amorphous Te13Ge16Se71 / ML-HSE06 (remark: a learned potential made the glass) / predicted band gap Eg excluding band-tail states: 2.1 eV
a-Ge0.12Si0.18Te0.68Se0.02 / ML-r2SCAN+D3 (remark: a learned potential made the glass) / predicted band gap Eg excluding band-tail states: 1.1 eV
non-crystalline Si-Ta-Ti-O (cation ratio Si:Ta:Ti = 60:35:5) / ML-r2SCAN (remark: a learned potential made the glass) / predicted Eg including tail states: 3.9 eV
amorphous Sb14Ga11Te35Se40 / ML-r2SCAN+D3 (remark: a learned potential made the glass) / predicted band gap Eg excluding band-tail states: 1.1 eV